Estimated by a model fitted to DFT

- Cmcm CaAg (111) on a P6222 niobium disilicide (10-11) substrate: estimated r2SCAN+rVV10 separation work 2.01 J/m2
- P63/mmc potassium antimonide (10-10) on a C2/m SrBi2O4 (100) substrate: estimated r2SCAN+rVV10 separation work 0.2 J/m2
- indium (101) coating on Sc-terminated scandium diboride (0001) (aluminium diboride structure): estimated r2SCAN+rVV10 (remark: this method has passed no lab check, and failed one on pairs that react) ideal work of separation (W_sep) 2.34 J/m2
- P63/mmc carbon (0001) on a P4/nmm lead fluorobromide (001) substrate: estimated r2SCAN+rVV10 (remark: this method failed a lab check: work of separation) separation work 0.24 J/m2
- I41md tantalum arsenide (101) on an Im-3m sodium (110) substrate: estimated r2SCAN+rVV10 separation work 1.58 J/m2
- R-3m TlErS2(0001) on R-3m MgAl2Se4(0001): estimated r2SCAN+rVV10 separation work 0.17 J/m2
- P6/mmm yttrium diboride (10-11) on a P4132 Nb3Al2C (100) substrate: estimated r2SCAN+rVV10 separation work 3.93 J/m2
- Pm-3m HfRu (110) on an I-42m Cu2HgGeS4 (001) substrate: estimated r2SCAN+rVV10 (remark: this method failed a lab check: work of separation) separation work 2.59 J/m2
- F-43m TiPtSn (100) on a Pnnm osmium diphosphide (101) substrate: estimated r2SCAN+rVV10 separation work 2.72 J/m2
- P63/mmc Ti2AlN (0001) on a P6/mmm aluminum diboride (0001) substrate: estimated r2SCAN+rVV10 separation work 7.07 J/m2
- R-3m diyttrium carbide (0001) on a P6/mmm tantalum diboride (10-11) substrate: estimated r2SCAN+rVV10 separation work 2.79 J/m2
- Fm-3m mercury polonide (110) on a Fd-3m silicon (110) substrate: estimated r2SCAN+rVV10 (remark: this method failed a lab check: work of separation) separation work 1.78 J/m2
- Fm-3m scandium arsenide (100) on a P-6m2 molybdenum phosphide (10-11) substrate: estimated r2SCAN+rVV10 separation work 2.01 J/m2
- Fd-3m YRh2 (110) on an I4/mmm Ba2ZnN2 (001) substrate: estimated r2SCAN+rVV10 (remark: this method failed a lab check: work of separation) separation work 1.89 J/m2
- P-62m Pd2Si(11-21) on I-42d AgGaTe2(110): estimated r2SCAN+rVV10 (remark: this method failed a lab check: work of separation) separation work 1.11 J/m2
- C2/c tin niobate (100) on a Pnma lanthanum rhodate (110) substrate: estimated r2SCAN+rVV10 separation work 1.55 J/m2